Machine-learning estimates, not calculations

monoclinic HfO2, Zr on Hf's site next to interstitial Cr; estimated HSE06; binding energy (Fermi level at the host's own trapped hole's level) 0.09 eV
alpha-Al2O3, Fe_Al substitutional defect and the Nb_Al substitutional defect on neighbouring sites; ML-HSE06; pair binding energy (Fe_Al(0) + Nb_Al(+2) → Fe_Al–Nb_Al(+2)) 0.12 eV